Estimates for ideal, clean interfaces

ML-predicted r2SCAN+rVV10 predicts that a film of ZrW2 (100) [Fd-3m] on RbI (100) [Fm-3m] (remark: this method failed a lab check: work of separation) has an interface separation energy of 1 J m-2.
ML-predicted r2SCAN+rVV10 gives a film of TaSe3 (10-1) [P21/m] on Ge (111) [Fd-3m] (remark: this method failed a lab check: work of separation) an interface separation energy of 0.6 J m-2.